Machine-learning estimates, not calculations

Pt2Ge(10-11)/TaN(10-10) [P-6m2] interface / ML-predicted r²SCAN+rVV10 / ideal work of separation 1.6 J/m^2
SnF3(100)/Si(100) interface / ML-predicted r²SCAN+rVV10 / ideal work of separation 1 J/m^2
Pm-3n Nb3Sn(100) on P-421c Pd4S(001) / ML-predicted r²SCAN+rVV10 / ideal work of separation 4.9 J/m^2
TiSi2(111) [Fddd]/CuBSe2(101) interface / ML-predicted r²SCAN+rVV10 (remark: this method failed a lab check: work of separation) / ideal work of separation 1.6 J/m^2
Cu3Al(021)/KSmS2(0001) interface / ML-predicted r²SCAN+rVV10 (remark: this method failed a lab check: work of separation) / ideal work of separation 0.4 J/m^2
PtSn(10-10)/trigonal La2O3(0001) interface / ML-predicted r²SCAN+rVV10 (remark: this method failed a lab check: work of separation) / ideal work of separation 0.7 J/m^2
Bi(01-12)/Hf2Si(001) interface / ML-predicted r²SCAN+rVV10 / ideal work of separation 2.7 J/m^2
Ni3Sn4(001)/AuBr(001) interface / ML-predicted r²SCAN+rVV10 (remark: this method failed a lab check: work of separation) / ideal work of separation 0.4 J/m^2
Ru(0001)/TbMg(110) interface / ML-predicted r²SCAN+rVV10 / ideal work of separation 3.6 J/m^2
ScF3(110)/tetragonal BaTiO3(210) interface / ML-predicted r²SCAN+rVV10 / ideal work of separation 1.3 J/m^2
ZrGe2(021)/TaAs(103) interface / ML-predicted r²SCAN+rVV10 / ideal work of separation 1.7 J/m^2
Rb2S3(100)/HfSe3(001) interface / ML-predicted r²SCAN+rVV10 / ideal work of separation 0.3 J/m^2
Im-3m Ra(110) on P-3m1 Er2O2Se(01-11) / ML-predicted r²SCAN+rVV10 (remark: this method failed a lab check: work of separation) / ideal work of separation 1 J/m^2
Ir(110)/Sb2S3(101) interface / ML-predicted r²SCAN+rVV10 (remark: this method failed a lab check: work of separation) / ideal work of separation 2.8 J/m^2
Ag(111)/WSe2(0001) interface / ML-predicted r²SCAN+rVV10 (remark: this method failed a lab check: work of separation) / ideal work of separation 0.7 J/m^2
HfSi(110)/AlP(110) interface / ML-predicted r²SCAN+rVV10 (remark: this method failed a lab check: work of separation) / ideal work of separation 1.7 J/m^2
CuCl(110)/ScAuSn(110) interface / ML-predicted r²SCAN+rVV10 / ideal work of separation 1.3 J/m^2
Sr3SnO(100)/Ni2B(110) interface / ML-predicted r²SCAN+rVV10 / ideal work of separation 2.5 J/m^2
Ru(0001)/FeB-structured HfSi(111) / ML-predicted r²SCAN+rVV10 (remark: this method has passed no lab check, and failed one on pairs that react) / ideal work of separation 4.3 J/m^2
Pm-3m ScRh3(111) on Fm-3m ScAs(100) / ML-predicted r²SCAN+rVV10 / ideal work of separation 2.5 J/m^2
RuAl(110)/orthorhombic perovskite-structured LaGaO3(010) / ML-predicted r²SCAN+rVV10 (remark: this method failed a lab check: a work of adhesion's change between two substrates) / ideal work of separation 2.4 J/m^2
LuPd(110)/YZn(110) interface / ML-predicted r²SCAN+rVV10 / ideal work of separation 2.7 J/m^2
Ti(0001)/HoMg(100) interface / ML-predicted r²SCAN+rVV10 / ideal work of separation 2.8 J/m^2
Nb5Se4(110)/ZrB2(0001) interface / ML-predicted r²SCAN+rVV10 / ideal work of separation 2.7 J/m^2